Neural-network predictions:

CoNi₃Zn (P2₁/m) by ML-r2SCAN meta-GGA → predicted bandgap 0.0 eV
Im-3m Ta(110) on I-42d MgSiAs2(100), fit 3 by ML-r2SCAN+rVV10 with HSE06 band edges (remark: this method failed a lab check) → φ_Bn 0.8 eV
Y₈Ga₁₃Pd₉Rh₅ (Pm) by ML-r2SCAN meta-GGA → plasma frequency 3.0 eV
Mg₂Ge(331) surface (Fm-3m), from the bulk band edges by ML-HSE06 hybrid DFT → ionization potential (IP) 3.8 eV
La₃NbSbPO₈ (P-4) by ML-r2SCAN meta-GGA → electron effective mass m* 2.3 m_e
amorphous Zr₀.₇₁La₀.₂₁Hf₀.₀₈O₁.₈₉₅ by ML-r2SCAN+rVV10 (remark: a learned potential made the glass) → energy of formation ΔE_f -3.7 eV per atom
BaAgCuGeS₄ (I-4) by ML-HSE06 hybrid DFT → predicted bandgap 1.9 eV
K₄AlSe₃ (C2/m), Bi-on-K substitution (Bi_K) by an ML model of the study of a defect (r2SCAN+rVV10, against HSE06's band edges) (remark: further charges may be stable) → energy of formation of the defect with the Fermi energy at the gap centre, in the growth limit that favours it 1.3 eV